These calculated values have been blurred a little, so none is exact

compound	case	theory	remark	transition level above valence band (+1/0) [eV]
polar orthorhombic HfO2	Sr on Hf's site	approximate HSE06	the host may rearrange around Sr_Hf(+1)	0.74